Machine-learning estimates, not calculations

- Cmcm VB(010)/R-3 BaSnF₆(11-20) junction: ML-estimated r2SCAN+rVV10 (remark: this method failed a lab check: work of separation) interfacial work of separation 1.97 J/m^2
- Pbca HfO₂(010)/C2/c BiVO₄(010) junction: ML-estimated r2SCAN+rVV10 interfacial work of separation 2.42 J/m^2
- W(110)/SnO2-terminated BaSnO₃(001) (cubic perovskite structure): ML-estimated r2SCAN+rVV10 (remark: this method failed a lab check: a work of adhesion's change between two substrates) interfacial work of separation 2.64 J/m^2
- P4/mmm FePt(101) on R-3m HgIn(10-14): ML-estimated r2SCAN+rVV10 interfacial work of separation 2.24 J/m^2
- I4/mmm Mn₂Au(001)/P-6m2 GaSe(0001) junction: ML-estimated r2SCAN+rVV10 (remark: this method failed a lab check: work of separation) interfacial work of separation 0.93 J/m^2
- Pm-3m TiRe(110)/Pbca ZnSb(100) junction: ML-estimated r2SCAN+rVV10 (remark: this method failed a lab check: work of separation) interfacial work of separation 2.86 J/m^2
- Pbam Y4C5(010) on Fm-3m Na2Te(110): ML-estimated r2SCAN+rVV10 (remark: this method failed a lab check: work of separation) interfacial work of separation 0.81 J/m^2
- I4/mcm Ta₂Ni(110)/I4/mcm TiSb₂(101) junction: ML-estimated r2SCAN+rVV10 interfacial work of separation 3.46 J/m^2
- Pd(111)/TiSi₂(111) (C54 structure): ML-estimated r2SCAN+rVV10 (remark: this method has passed no lab check, and failed one on pairs that react) interfacial work of separation 3.97 J/m^2
- Pm-3m AuZn(110) on F-43m LiAlGe(110): ML-estimated r2SCAN+rVV10 (remark: this method failed a lab check: work of separation) interfacial work of separation 1.61 J/m^2
- P-6m2 MoP(10-11)/P6₃/mmc BaAgSb(0001) junction: ML-estimated r2SCAN+rVV10 (remark: this method failed a lab check: work of separation) interfacial work of separation 0.79 J/m^2
- Pm-3m TmAu(100)/Pm-3m ErMg(100) junction: ML-estimated r2SCAN+rVV10 interfacial work of separation 2.81 J/m^2